Machine-learning estimates, not calculations

With estimated HSE06, we obtain for Mn on Mo's site next to Ta on Mo's site in 2H-MoS2 in P63/mmc a binding energy E$_b$ for Fermi energy at mid-gap (positive = bound) of 0.03 eV.

Calculations on an Al–Mn defect pair (Al$_{i}$–Mn$_{i}$) in wurtzite AlN with estimated HSE06 yield a binding energy E$_b$ for (Al$_{i}$–Mn$_{i}$)$^{2+}$ formed from Al$_{i}^{2+}$ + Mn$_{i}^{0}$ (positive = bound) of 1.37 eV.

Calculations on Br on O's site next to interstitial Li in α-Al2O3 in R-3c with ML-HSE06 yield a binding energy E$_b$ for (Br$_{O}$–Li$_{i}$)$^{2-}$ formed from Br$_{O}^{-}$ + Li$_{i}^{-}$ (positive = bound) of 0.74 eV.

Calculations on Cd on Zr's site next to interstitial N in HfZrO4 in Pc (an ordered alloy) with surrogate HSE06 (remark: shallow levels aren't counted) yield a (−/3−) charge transition level above the VBM of 3.02 eV.

Calculations on a Cu–Te defect pair (Cu$_{Si}$–Te$_{O}$) in Si$_2$N$_2$O in Cmc2$_1$ with surrogate HSE06 (remark: shallow levels aren't counted) yield a (3+/2+) charge transition level above the VBM of 0.27 eV.

With estimated HSE06, we obtain for a Cr–Fe defect pair (Cr$_{i}$–Fe$_{i}$) in diamond cubic Si in Fd$\bar{3}$m (remark: shallow levels aren't counted) a (+/0) charge transition level above the VBM of 1.03 eV.

Calculations on an Al–Li defect pair (Al$_{Zr}$–Li$_{i}$) in monoclinic ZrO$_2$ in P2$_1$/c with estimated HSE06 yield a binding energy E$_b$ for (Al$_{Zr}$–Li$_{i}$)$^{+}$ formed from Al$_{Zr}^{0}$ + Li$_{i}^{+}$ (positive = bound) of 0.75 eV.

Calculations on a La–Mn defect pair (La$_{Ga}$–Mn$_{i}$) in monoclinic Ga$_2$O$_3$ with ML-predicted HSE06 yield a binding energy E$_b$ for (La$_{Ga}$–Mn$_{i}$)$^{2+}$ formed from La$_{Ga}^{0}$ + Mn$_{i}^{2+}$ (positive = bound) of 0.02 eV.

With ML-predicted HSE06, we obtain for a Ba–Na defect pair (Ba$_{Mg}$–Na$_{i}$) in rock-salt MgO a binding energy E$_b$ for (Ba$_{Mg}$–Na$_{i}$)$^{2+}$ formed from Ba$_{Mg}^{+}$ + Na$_{i}^{+}$ (positive = bound) of -0.21 eV.

Calculations on La on Zr's site next to Sn on Si's site in ZrSiO4 in I41/amd with surrogate HSE06 yield a binding energy E$_b$ for Fermi energy at the valence band edge (positive = bound) of 0.01 eV.

With ML-predicted HSE06, we obtain for Ge-vacancy-assisted migration of Ge-site Nb in Ge in Fd$\bar{3}$m (diamond-cubic, charge state +2) a migration barrier of 1.74 eV.

With surrogate HSE06, we obtain for a P–Be defect pair (P$_{O}$–Be$_{i}$) in monoclinic HfO$_2$ a binding energy E$_b$ for Fermi energy at the conduction band edge (positive = bound) of 0.22 eV.

Calculations on interstitial Ge diffusion in GaP in F$\bar{4}$3m (zinc-blende, charge state -2) with estimated r²SCAN yield a migration barrier of 1.08 eV.

Calculations on a vacancy–K defect pair (V$_{O}$–K$_{i}$) in low quartz (SiO$_2$) with ML-predicted HSE06 (remark: shallow levels aren't counted) yield a (0/−) charge transition level above the VBM of 6.39 eV.

With ML-estimated HSE06, we obtain for interstitial Sn diffusion in GaSb in F$\bar{4}$3m (zinc-blende, charge state +1) a migration barrier of 0.95 eV.

Calculations on Ag on Ga's site next to Mg on Ga's site in wurtzite GaN in P63mc with estimated HSE06 (remark: shallow levels aren't counted) yield a (0/−) charge transition level above the VBM of 0.58 eV.

Calculations on an I–Na defect pair (I$_{O}$–Na$_{Sn}$) in α-SnO with ML-HSE06 yield a binding energy E$_b$ for (I$_{O}$–Na$_{Sn}$)$^{+}$ formed from I$_{O}^{+}$ + Na$_{Sn}^{-}$ + h⁺ (positive = bound) of 0.79 eV.

Calculations on Ru migration by the interstitial mechanism in SiC in F-43m (3C, charge +4) with surrogate r²SCAN yield a migration barrier of 3.5 eV.

With estimated HSE06, we obtain for a B–Ni defect pair (B$_{La}$–Ni$_{i}$) in A-La$_2$O$_3$ (remark: shallow levels aren't counted) a (2+/+) charge transition level above the VBM of 2.32 eV.

Calculations on As on In's site next to interstitial vanadium (V, which isn't a vacancy) in zinc-blende InP in F-43m with ML-HSE06 (remark: shallow levels aren't counted) yield a (3+/+) charge transition level above the VBM of 0.5 eV.

With surrogate HSE06, we obtain for Mg on C's site next to interstitial Na in C in Fd-3m (remark: shallow levels aren't counted) a (+/0) charge transition level above the VBM of 1.48 eV.

Calculations on a Ga–I defect pair (Ga$_{Hf}$–I$_{O}$) in HfSiO$_4$ in I4$_1$/amd with ML-HSE06 yield a binding energy E$_b$ for (Ga$_{Hf}$–I$_{O}$)$^{2-}$ formed from Ga$_{Hf}^{-}$ + I$_{O}^{-}$ (positive = bound) of 1.29 eV.

Calculations on a Mo–Zn defect pair (Mo$_{Y}$–Zn$_{Y}$) in cubic Y$_2$O$_3$ in Ia$\bar{3}$ with ML-estimated HSE06 (remark: shallow levels aren't counted) yield a (3+/2+) charge transition level above the VBM of 0.34 eV.

Calculations on Pt migration by the interstitial mechanism in YF3 in Pnma (orthorhombic, charge 0) with surrogate HSE06 yield a migration barrier of 1.15 eV.